Estimates for ideal, clean interfaces

formula & theory & remark & work of separation [J/m^2] \\
\hline
film of ScGe(001) [Cmcm] on ScAl$_{3}$(100) [Pm-3m] & estimated r2SCAN+rVV10 & - & 1.9 \\
film of Co(10-10) [P6$_{3}$/mmc] on SrCaSi(001) [Pnma] & estimated r2SCAN+rVV10 & this method failed a lab check: work of separation & 2.2 \\
Cmcm Fe3Al2Si4(021) on R-3m CuRhO2(10-14) & estimated r2SCAN+rVV10 & this method failed a lab check: work of separation & 3.1 \\
Hf(0001) in contact with AlN(10−10) & estimated r2SCAN+rVV10 & this method failed its lab check & 2.8 \\
Im-3 IrP3(100) on Pnma CaZrO3(010) & estimated r2SCAN+rVV10 & - & 1.2 \\
film of Rh(100) [Fm-3m] on Ti$_{2}$N(111) [P4$_{2}$/mnm] & estimated r2SCAN+rVV10 & - & 5.5 \\
film of ZnS(100) [F-43m] on ZrSe$_{3}$(101) [P2$_{1}$/m] & estimated r2SCAN+rVV10 & - & 0.6 \\
film of NbAu$_{2}$(11-20) [P6/mmm] on LiH(100) [Fm-3m] & estimated r2SCAN+rVV10 & this method failed a lab check: work of separation & 1.2 \\